# A fitted model's guesses for real and hypothetical materials

[ML-r2SCAN+rVV10] LuOI (space group No. 2), temperature: 300: κ_L (avg., isotopically pure, 300 K, r2SCAN-BTE) = 3.4 W/(m K)
[ML-r2SCAN+rVV10] In5AsP4 (space group P-4m2), temperature: 300: κ_L (avg., isotopically pure, 300 K, r2SCAN-BTE) = 41 W/(m K)
[ML-r²SCAN] Ru11BrClO47 (space group No. 1), 300 K: phonon thermal conductivity of the isotopically pure crystal = 1.29 W/(m K)
[ML-r²SCAN] Ti3WN6 (space group No. 36): κ_L (avg., isotopically pure, 300 K, r2SCAN-BTE) = 4.7 W/(m K)
[ML-r²SCAN] Al2Te2S (space group No. 44), 300 K: phonon thermal conductivity of the isotopically pure crystal = 7.4 W/(m K)
[ML-r2SCAN+U] Mg14CdCoO16 (space group No. 11), 300 K: phonon thermal conductivity of the isotopically pure crystal = 16.9 W/(m K)
[ML-r2SCAN+rVV10] Al2SbAs (space group No. 122): κ_L (avg., isotopically pure, 300 K, r2SCAN-BTE) = 43 W/(m K)
[ML-r2SCAN+rVV10] Sr2RhH7 (space group No. 15), temperature: 300: κ_L (avg., isotopically pure, 300 K, r2SCAN-BTE) = 4.5 W/(m K)
[ML-r²SCAN] BiGaSnO5 (space group No. 10): κ_L (avg., isotopically pure, 300 K, r2SCAN-BTE) = 5.5 W/(m K)
[ML-r2SCAN+rVV10] Rb5Al5Sn2Ge3As10 (space group No. 14), temperature: 300: κ_L (avg., isotopically pure, 300 K, r2SCAN-BTE) = 1.14 W/(m K)
[ML-r²SCAN] Li2V2Ir3O3F15 (space group No. 14), 300 K: phonon thermal conductivity of the isotopically pure crystal = 2.97 W/(m K)
[ML-r2SCAN+rVV10] Ca5Y2MgAu2S10 (space group No. 6): κ_L (avg., isotopically pure, 300 K, r2SCAN-BTE) = 1.32 W/(m K)
[ML-r2SCAN+rVV10] Zn3Cd3CuAs16P (space group No. 14), 300 K: phonon thermal conductivity of the isotopically pure crystal = 1.76 W/(m K)
[ML-r²SCAN] Y2SrSe4 (space group No. 176): κ_L (avg., isotopically pure, 300 K, r2SCAN-BTE) = 1.32 W/(m K)
[ML-r2SCAN+rVV10] HfNCl (space group No. 166), 300 K: phonon thermal conductivity of the isotopically pure crystal = 15.7 W/(m K)
[ML-r²SCAN] CaCdZnAs2 (space group No. 156): κ_L (avg., isotopically pure, 300 K, r2SCAN-BTE) = 2.45 W/(m K)
[ML-r²SCAN] CaBi2Ta2O9 (space group No. 36), 300 K: phonon thermal conductivity of the isotopically pure crystal = 1.57 W/(m K)
[ML-r²SCAN] Ca3SbP (space group No. 161), 300 K: phonon thermal conductivity of the isotopically pure crystal = 1.53 W/(m K)
[ML-r2SCAN+U] Zn4Fe2O7 (space group No. 10), 300 K: phonon thermal conductivity of the isotopically pure crystal = 10.0 W/(m K)
[ML-r2SCAN+rVV10] SnSeS (space group No. 166), 300 K: phonon thermal conductivity of the isotopically pure crystal = 8.2 W/(m K)
[ML-r²SCAN] ScNb2BO8 (space group P21/c), temperature: 300: κ_L (avg., isotopically pure, 300 K, r2SCAN-BTE) = 6.6 W/(m K)
[ML-r2SCAN+rVV10] ZnAl2S4 (space group No. 4): κ_L (avg., isotopically pure, 300 K, r2SCAN-BTE) = 9.7 W/(m K)
[ML-r2SCAN+rVV10] B4COCl6 (space group No. 62), 300 K: phonon thermal conductivity of the isotopically pure crystal = 1.75 W/(m K)
[ML-r2SCAN+rVV10] GeAsSe (space group Pmmn), at 300 K: phonon thermal conductivity of the isotopically pure crystal = 6.2 W/(m K)